Surrogate-model predictions

Within ML-r²SCAN+rVV10, a cubic ThP(100)/hexagonal KSnAs(10$\bar{1}$0) junction (remark: this method failed a lab check: work of separation) is found to have a work of separation (WoS) of 0.86 J m⁻².
a cubic Li(100)/rhombohedral B(01$\bar{1}$2) junction was studied in ML-r²SCAN+rVV10 (remark: this method failed a lab check: work of separation), where its work of separation (WoS) equals 3.45 J m⁻².
a film of Ru(0001) on CaMoO$_4$(001) was studied in ML-r²SCAN+rVV10 (remark: this method failed a lab check: a work of adhesion's change between two substrates), where its interfacial cleavage energy equals 1.07 J m⁻².
a hexagonal Ru(0001)/tetragonal MnAl(001) junction was studied in ML-r²SCAN+rVV10, where its work of separation (WoS) equals 4.75 J m⁻².
Within ML-r²SCAN+rVV10, Fm-3m TiN(100) on P21/c Co2Al9(001) is found to have a work of separation (WoS) of 2.58 J m⁻².
Within ML-r²SCAN+rVV10, a hexagonal WC(11$\bar{2}$0)/rhombohedral AlF$_3$(01$\bar{1}$2) junction (remark: this method failed a lab check: work of separation) is found to have a work of separation (WoS) of 0.88 J m⁻².
Within ML-r²SCAN+rVV10, Pm-3m TiRu(111) on Pmn21 TaIrTe4(001) is found to have a work of separation (WoS) of 2 J m⁻².
a tetragonal Nb$_3$Si(100)/TaN(10$\bar{1}$0) [P$\bar{6}$m2] junction was studied in ML-r²SCAN+rVV10, where its work of separation (WoS) equals 2.65 J m⁻².
an orthorhombic TiSi(001)/hexagonal ZnS(10$\bar{1}$0) [4H polytype] junction was studied in ML-r²SCAN+rVV10 (remark: this method failed a lab check: work of separation), where its work of separation (WoS) equals 1.31 J m⁻².
Within ML-r²SCAN+rVV10, a cubic Pt(111)/orthorhombic TlAgTe(001) junction (remark: this method failed a lab check: work of separation) is found to have a work of separation (WoS) of 2.1 J m⁻².
a cubic SrPd$_2$(110)/orthorhombic FeP$_2$(101) junction was studied in ML-r²SCAN+rVV10 (remark: this method failed a lab check: work of separation), where its work of separation (WoS) equals 2.55 J m⁻².
a hexagonal Ti(10$\bar{1}$0)/orthorhombic AuSn$_4$(001) junction was studied in ML-r²SCAN+rVV10, where its work of separation (WoS) equals 3.24 J m⁻².
Within ML-r²SCAN+rVV10, a film of La(111) on Al-terminated LiAlO$_2$(101) (remark: this method failed a lab check: a work of adhesion's change between two substrates) is found to have an interfacial cleavage energy of 2.17 J m⁻².
Fd-3m MgCu2(100) on I41/amd ScPO4(110) was studied in ML-r²SCAN+rVV10 (remark: this method failed a lab check: work of separation), where its work of separation (WoS) equals 0.77 J m⁻².
Within ML-r²SCAN+rVV10, a hexagonal ZrB$_2$(10$\bar{1}$1)/hexagonal Dy(0001) junction is found to have a work of separation (WoS) of 3.17 J m⁻².
Within ML-r²SCAN+rVV10, a tetragonal NbRu(110)/orthorhombic TaB(111) junction is found to have a work of separation (WoS) of 5.42 J m⁻².
Cc Cu2SiS3(010) on F-43m InSb(110) was studied in ML-r²SCAN+rVV10, where its work of separation (WoS) equals 0.44 J m⁻².
Within ML-r²SCAN+rVV10, a hexagonal WN(10$\bar{1}$0)/hexagonal NbAu$_2$(10$\bar{1}$0) junction is found to have a work of separation (WoS) of 3.63 J m⁻².
Within ML-r²SCAN+rVV10, a hexagonal Zn(0001)/orthorhombic Ti$_3$B$_4$(001) junction is found to have a work of separation (WoS) of 2.88 J m⁻².
a cubic Mo(110)/cubic LaB$_6$(111) junction was studied in ML-r²SCAN+rVV10, where its work of separation (WoS) equals 3.51 J m⁻².
Within ML-r²SCAN+rVV10, a tetragonal CoPt(001)/cubic Ni$_3$Si(110) junction is found to have a work of separation (WoS) of 4.34 J m⁻².
an orthorhombic W$_2$C(101)/orthorhombic WTe$_2$(001) junction was studied in ML-r²SCAN+rVV10, where its work of separation (WoS) equals 1.74 J m⁻².
C2/m TaAs2(20-1) on Fd-3m Ge(111) was studied in ML-r²SCAN+rVV10 (remark: this method failed a lab check: work of separation), where its work of separation (WoS) equals 1.73 J m⁻².
Within ML-r²SCAN+rVV10, P63/mmc NiSb(10-11) on P4/mmm BaNb7O9(001) is found to have a work of separation (WoS) of 1.43 J m⁻².